# Estimates from a network trained on simulations for known or invented materials

At the ML-r²SCAN level, Ge1 Zn5 in Cmmm, No. 65 shows a volume of 15.4 Å^3/atom.